A fitted model's guesses for materials that may not exist (not calculations).

[ML-r2SCAN meta-GGA] Fe75Ta12B13 metallic glass (remark: a learned potential made the glass): material density = 9.2 g/cc
[ML-r2SCAN+rVV10] a-In21As10P4Se65 (remark: a learned potential made the glass): material density = 4.9 g/cc
[ML-r2SCAN meta-GGA] a-Cu72Co11H17 (remark: a learned potential made the glass): material density = 8.2 g/cc
[ML-r2SCAN+rVV10] a-Ge22Sb17Se25S36 (remark: a learned potential made the glass): material density = 3.9 g/cc
[ML-r2SCAN+rVV10] amorphous 93CaO·7HfO2 (remark: a learned potential made the glass): material density = 3.4 g/cc
[ML-r2SCAN+rVV10] amorphous Hf96As4 oxide (remark: a learned potential made the glass): material density = 9.3 g/cc
[ML-r2SCAN meta-GGA] Fe62Nb25B13 metallic glass (remark: a learned potential made the glass): material density = 7.8 g/cc
[ML-r2SCAN+rVV10] amorphous Hf66Zr18Ta16 oxide (remark: a learned potential made the glass): material density = 8.6 g/cc
[ML-r2SCAN+rVV10] amorphous Al oxynitride with 13% N (remark: a learned potential made the glass): material density = 3.1 g/cc
[ML-r2SCAN+rVV10] amorphous 49.3La2O3·37.3SiO2·13.4HfO2 (remark: a learned potential made the glass): material density = 5.8 g/cc
[ML-r2SCAN+rVV10] amorphous 42.1Al2O3·33.3Nb2O5·24.6HfO2 (remark: a learned potential made the glass): material density = 4.8 g/cc
[ML-r2SCAN+rVV10] amorphous 38.9In2O3·40.3MgO·20.8WO3 (remark: a learned potential made the glass): material density = 6.2 g/cc
[ML-r2SCAN+rVV10] amorphous Al69B27Zr4 oxide (remark: a learned potential made the glass): material density = 3.0 g/cc
[ML-r2SCAN+rVV10] amorphous Sb46Ge4Se50 (remark: a learned potential made the glass): material density = 5.3 g/cc
[ML-r2SCAN+rVV10] amorphous Si90Fe10 oxynitride with 81% N (remark: a learned potential made the glass): material density = 3.2 g/cc
[ML-r2SCAN+rVV10] amorphous Sn51Si43Zn6 oxide (remark: a learned potential made the glass): material density = 4.5 g/cc
[ML-r2SCAN+rVV10] amorphous 50SiO2·34GeO2·16CaO (remark: a learned potential made the glass): material density = 3.0 g/cc
[ML-r2SCAN+rVV10] amorphous Si67Te30S3 (remark: a learned potential made the glass): material density = 3.6 g/cc
[ML-r2SCAN+rVV10] amorphous 50.4La2O3·21.1ZrO2·16.5TiO2·12HfO2 (remark: a learned potential made the glass): material density = 6.2 g/cc
[ML-r2SCAN+rVV10] amorphous Ti49In35Mg16 oxide (remark: a learned potential made the glass): material density = 4.9 g/cc
[ML-r2SCAN+rVV10] amorphous Si73Zn19In8 oxide (remark: a learned potential made the glass): material density = 3.0 g/cc
[ML-r2SCAN+rVV10] amorphous 44Y2O3·28Nb2O5·20Al2O3·8La2O3 (remark: a learned potential made the glass): material density = 5.0 g/cc
[ML-r2SCAN+rVV10] amorphous 67GeO2·33WO3 (remark: a learned potential made the glass): material density = 4.4 g/cc
[ML-r2SCAN+rVV10] amorphous In51Si21Sn17Zn11 oxide (remark: a learned potential made the glass): material density = 5.8 g/cc